Estimates, from a fitted model

# ML-estimated Young's modulus [GPa]; ML-estimated Debye temperature [K]; ML-estimated highest Γ-point phonon frequency [cm-1]; ML-estimated enthalpy of formation from the elements [eV/atom]; ML-estimated linear thermal expansion coefficient [10⁻⁶/K]
V₈Pt: 200 415 320 -0.24 8.5
Er₂NiP₂: 160 346 323 -1.44 11.1
MnGeN₀.₄O₃.₆: 90 405 1043 -1.73 9.0
PbSn₀.₁₃Ti₀.₈₇O₃: 110 311 782 -2.42 6.4
NbNi₆Ge₆: 210 389 319 -0.35 12.6
Sr₂ErBrO₆ (Fm-3m): 140 399 744 -2.39 14.7
V₁.₃Fe₂Sn₀.₇: 190 394 307 -0.13 11.4
Ti₃Si₀.₃Ge₀.₇C₂: 320 730 680 -0.90 9.0
Pd0.94Rh0.06 (Fm-3m): 140 279 222 0.01 11.9
Li3VFeCO7: 90 499 1356 -2.14 14.6
Ba₂Fe₇: 71 229 277 0.16 13.0
Mn2AlCo2: 220 453 357 -0.27 14.0
Nb1.12Co1.88 (P63/mmc): 250 412 332 -0.19 9.6
Hf₂V₅N₈: 350 592 601 -1.29 9.4
SmSeAs: 110 278 223 -1.61 13.1
Ag8Cu5: 100 257 208 0.04 17.7